Machine-learning estimates, not calculations

Calculations on the Sr_Zn–C_Zn complex in zinc selenide (ZnSe) with surrogate hybrid DFT (HSE06) yield an association energy for neutral defects (energy released on pairing) of 0.63 eV. Calculations on the Si_Ge–S_O complex in α-quartz germanium dioxide (#152) with ML-hybrid DFT (HSE06) yield an association energy for neutral defects (energy released on pairing) of -0.41 eV. Calculations on Ta on W's site next to Ta on W's site in 2H-WSe2 (P63/mmc) with surrogate hybrid DFT (HSE06) yield an association energy for Ta_W′ + Ta_W′ -> (Ta_W–Ta_W)′′ (energy released on pairing) of -0.56 eV. Calculations on the Moᵢ–Li_Mo complex in 2H-molybdenum disulfide (#194) with ML-estimated hybrid DFT (HSE06) yield an association energy for Li_Mo′′ + Moᵢ•• -> (Li_Mo–Moᵢ)× (energy released on pairing) of 3.06 eV. With estimated hybrid DFT (HSE06), we obtain for the Hᵢ–Nb_Si complex in low quartz (silica) an association energy for Nb_Si× + Hᵢ• -> (Nb_Si–Hᵢ)• (energy released on pairing) of 0.42 eV. Calculations on the Beᵢ–Be_Si complex in β-silicon nitride with ML-predicted hybrid DFT (HSE06) yield an association energy for Be_Si′′ + Beᵢ•• -> (Be_Si–Beᵢ)× (energy released on pairing) of 4.07 eV. With ML-predicted hybrid DFT (HSE06), we obtain for the In_Mg–F_O complex in magnesium oxide (MgO) an association energy for F_O• + In_Mg× + 2 e⁻ -> (F_O–In_Mg)′ (energy released on pairing) of 1.07 eV. With surrogate hybrid DFT (HSE06), we obtain for the C_N–As_N complex in aluminum nitride (AlN) an association energy for As_N•• + C_N• -> (As_N–C_N)••• (energy released on pairing) of 1.74 eV.